Rough figures, taken from calculations and perturbed at random.

The short answer is that the approximate r²SCAN upper bound on the migration barrier (in all three dimensions) for Hf hopping between interstitial positions in rutile SnO2 (q = +4) is about 1.7 eV.
If approximate HSE06 is used for the Ba(Hf)–Sc(Hf) pair in monoclinic HfO2 (remark: the host may rearrange around Ba_Hf–Sc_Hf(0); the host may rearrange around Ba_Hf(0)), the resulting binding energy (positive if they attract) (between neutral defects) is about 1.58 eV.
For the binding energy (positive if they attract) (Hf_Y(0) + Si_Y(-1) → Hf_Y–Si_Y(-1)) of the Hf(Y)–Si(Y) pair in C-type Y2O3, approximate PBE0 yields 0.37 eV.
Approximate HSE06 + spin-orbit coupling predicts the hole barrier from the first layer into the second for Zn0.3125Mg0.6875S/Ge on GaAs(110) to be about -2.68 eV.
Question: For substitutional In on Si site 1 of plane 2, with 4 Si nearest neighbors, in sample 2 of an amorphous Ti0.33Si0.67 contact to Si, what is the segregation energy from the bulk in approximate r²SCAN (VASP, relaxed, spin orbit: False)? Answer: about -0.31 eV.
The table lists the approximate HSE06 + spin-orbit coupling electron barrier from the first layer into the second for the In0.0625Al0.4375Ga0.5Sb/GaSb interface, coherently strained to (001)-oriented Al0.9375Ga0.0625Sb as -0.46 eV.
The short answer is that the approximate r²SCAN+rVV10 with HSE06 band edges electron barrier from the lower sheet into the upper for a vertical SnSb2Te4/SnSe2 heterostructure of monolayers (remark: unreliable, as it has next to no gap) is 0.4 eV.
With exchange and correlation described by approximate r²SCAN, the energy relative to the main interface site (as an interstitial, in the interior of Ge) for Br_i at the GaAs/Ge(110) heterointerface (1.46 × 10¹⁴ atoms per square centimeter) (remark: another sort of site lies lower) is about 0.32 eV.
Modelling Vac(Ta)-mediated Mn(Ta) diffusion in bcc Ta with approximate r²SCAN, one finds that the solute-vacancy binding energy (positive if they attract) is 0.23 eV.
The short answer is that the approximate r²SCAN+rVV10 work of separation for Fm-3m Pd(100) on Pnma Sb2Se3(100) (remark: this method failed a lab check: work of separation) is about 2.34 J/m².
Estimated segregation energy (from the interior of Ge) for Li in an interfacial interstitial site of the Ge-on-Si(111) heterostructure (1.95 × 10¹⁴ atoms per square centimeter) (approximate r²SCAN): about 0.0 eV.
Approximate r²SCAN+rVV10 predicts the work of separation for the MgF2(101)–Ru(0001) interface (remark: this method failed a lab check: a work of adhesion's change between two substrates) to be about 0.9 J/m².
In this work, the binding energy (positive if they attract) (between neutral defects) for the Li(Ga)–Ti(Ga) pair in β-Ga2O3 at the approximate HSE06 level is 2.80 eV.
What does approximate r²SCAN give for the energy relative to the main interface site (in place of As, in the first atomic layer of GaAs) of a substitutional Sb impurity (As or P site) at the In0.5Ga0.5P/GaAs(001) interface (1.56 × 10¹⁴ atoms per square centimeter)? about 0.1 eV.
Within the approximate HSE06 approximation, the segregation energy (from the interior of Si) for N replacing Ge or Si at the interface between Ge and the Si(110) substrate (1.59 × 10¹⁴ atoms per square centimeter) (remark: another sort of site lies lower) takes the value about -0.11 eV.
For the segregation energy (from the interior of Al0.25Ga0.75As) for H_i at the Al0.25Ga0.75As/GaAs(001) heterointerface (1.56 × 10¹⁴ atoms per square centimeter), the approximate r²SCAN value is about -0.01 eV.
In this work, the metastable transition level below conduction band (0/-1) for the N(As)–Vac(As) pair in cubic GaAs (remark: N_As–v_As can rearrange into a lower defect) at the approximate HSE06 level is 0.69 eV.
If you need the transition level below conduction band (-2/-4) for the Vac(O)–Vac(Si) pair in alpha-quartz SiO2 (No. 154) (remark: v_O–v_Si(-2) may not be converged; v_O–v_Si(-4) may not be converged), approximate HSE06 gives about -0.21 eV.
